| Crystal | Symmetry | Functional | Q_LSP (−ε′/ε″) at 633 nm |
|---|---|---|---|
| hexagonal YMgIn | P63/mmc, no. 194 | ML-r2SCAN meta-GGA | 0.12 |
| orthorhombic Au4Th | Cmmm, no. 65 | ML-r2SCAN meta-GGA | 0.51 |
| In4Ga5Ge | P4/nmm | ML-r2SCAN meta-GGA | 1.62 |
| MgAg4Au4 | I4/mmm | ML-r2SCAN meta-GGA | 4.01 |
| La4InAl3 | R-3m | ML-r2SCAN meta-GGA | 0.11 |
| hexagonal Si9Pt3Pb2W6 | P-6m2, no. 187 | ML-r2SCAN meta-GGA | 0.00 |
| orthorhombic SrLa3P8Ir4Rh4 | Amm2, no. 38 | ML-r2SCAN meta-GGA | 0.00 |
| tetragonal Ni3Be4Al | P4/mmm, no. 123 | ML-r2SCAN meta-GGA | 0.18 |